Every entry in this file is a machine-learned estimate of what the listed functional would return, not a calculated or measured result. Some random noise has been added.

The binding energy Eb for neutral defects (isolated defects minus complex) obtained with estimated HSE06 for La on Zn's site next to interstitial Ti in zinc-blende ZnS (F-43m) is about 0.3 eV.
Next is Bi on O's site next to Te on O's site in InGaZnO4 (P2/m, an ordered alloy), where estimated HSE06 puts the pairing energy for neutral pair from neutral constituents (positive means attraction) at 0.45 eV.
Modelling the silicon-oxygen pair (Si_O–O_i) in ceria (CeO2) (#225) with estimated HSE06, one finds that the binding energy of the complex (energy released on pairing) for neutral pair from neutral constituents is 3.4 eV.
The table lists the estimated HSE06 binding energy (neutral defects, positive if bound) for the Cl–Si complex (Clᵢ–Si_Al) in wurtzite aluminum nitride as 3.5 eV.
For the Al_i defect at the SiGe(001) face beneath a layer of Mo2C (remark: an idealized interface), the best-site segregation energy expected from estimated r2SCAN is -3.4 eV.
For Pd(001) on β-silicon nitride-structured Si3N4(0001) with C at 0.20 monolayer coverage trapped beneath the film (remark: this method failed its lab check), the separation energy per unit area (after relaxation, impurity kept on the side that minimizes the energy) expected from estimated r²SCAN+rVV10 is 2.0 J m-2.
Note that the estimated r2SCAN work of separation (relaxed separated slabs minus the joined interface, per unit area, with the impurity on its preferred side) for the interface between Au(111) and Sc2O3(110) containing a sheet density of 4.4e14 Cl atoms per cm² (remark: not checked against measurements) is 0.4 J m-2.
Our estimated HSE06 estimate of the Eb (neutral pair from neutral constituents, isolated defects minus complex) for Ba on In's site next to Sb on As's site in CuAu-I ordered InGaAs2 (P-4m2, an ordered alloy) is about 0.8 eV.
For the interfacial segregation energy of B at a site normally held by Si at the plane of contact between W and Si(110) (remark: an idealized interface), estimated r2SCAN yields -0.9 eV.
We consider rutile-structured GeO2(110) covered first with O at 1/4 monolayer coverage and then with Pt(111) (remark: this method failed a lab check: a work of adhesion's change between two substrates), for which the estimated r²SCAN+rVV10 separation energy per unit area (after relaxation, impurity kept on the side that minimizes the energy) is 1.2 J m-2.
Within the estimated HSE06 approximation, the stepwise interstitial binding energy for one Nb atom in an interstitial position trapped by the vacancy-centred N4V cluster in diamond-cubic Ge (No. 227) (remark: all defects neutral) takes the value about 2.9 eV.
For the binding energy Eb for neutral pair from neutral constituents (isolated defects minus complex) for Br incorporated on the Si sublattice adjacent to F at an interstitial site in zinc blende SiGe (F4̄3m, ordered alloy structure), the estimated HSE06 value is about 1.7 eV.
With exchange and correlation described by estimated r2SCAN, the dopant segregation energy for the Be-on-Si substitution at the Pt3In/Si(110) interface (remark: an idealized interface) is -2.1 eV.
We report the estimated HSE06 binding energy (positive if they attract) (between neutral defects) for a substitutional Ru impurity at the Ge site neighboring a substitutional Cu impurity at the Si site in zinc-blende Si₀.₅Ge₀.₅ (an ordered alloy) as 0.3 eV.
The estimated r²SCAN+rVV10 value of the relaxed film-substrate work of separation for a layer of Ga(010) on a substrate of WSi2(101) with Zr impurities at 7.4e14 cm⁻² sandwiched between them (remark: this method has passed no lab check, and failed one on pairs that react) is 2.8 J m-2.
Estimated HSE06 predicts the association energy (positive means attraction) for neutral defects for W at an interstitial site paired with W at an interstitial site (W<sub>i</sub>–W<sub>i</sub>) in germanium to be 1.9 eV.
When a defect pair of the Al interstitial and a substitutional Bi impurity at the Ge site (Al_i–Bi_Ge) in zinc-blende SiGe (an ordered alloy) is treated with estimated HSE06, the association energy (neutral pair from neutral constituents, energy cost of separating the pair) is about 0.5 eV.
[estimated HSE06] The interstitial trapping energy for Co at an interstitial site added to a vacancy whose nearest neighbours include three In in diamond cubic Si (Fd-3m) (remark: all defects neutral) is 2.0 eV.
